At the ML-DFT-r2SCAN level, Zn$_4$V$_2$O$_9$ (P$\bar{3}$c1) shows a dE_g/dP of -3 meV/GPa.